Estimates, from a fitted model

ML-estimated band gap [electron-volts]
Al0.38In0.62P | 2.24
KIn₀.₉₈Ga₀.₀₂Te₂ | 1.76
AlKS2 | 4.48
Mn₃B₁.₈Ga₀.₂O₆ | 4.31
Cd₂Ga₂Se₅ | 2.07
CaSiP₂ | 2.06
Sr₃MgO₅ | 4.13
Mg₃Nb₆Ge₄O₂₆ | 4.08
Zn2Te2.95W0.05O8 | 3.75
Cu0.9Ca0.1H4Pb2Cl2O4 | 2.70
KNbOBr4 | 2.28
CuInSe₁.₈₉Te₀.₁₁ | 0.97
AgCs0.4Li0.6Se4 | 1.62
Cs₂SnBr₀.₂Cl₅.₈ | 4.46
La₂CoSiO₆ | 2.67
Li₀.₇₅Na₀.₂₅CaAs | 1.61
Si₀.₇Sb₀.₃ | 0.66
Sn0.4Ca0.6Se | 1.43
Y₀.₉₅Gd₀.₀₅O₁.₄H₀.₂ | 5.21
Sm(InS₂)₃ | 1.11
CaLa₄Zr₄O₁₅ | 5.18
NaSb(AsS3)2 | 1.96
YbIn0.04Sb1.96S4 | 1.09
TbCu0.6Ag2.4Te3 | 0.56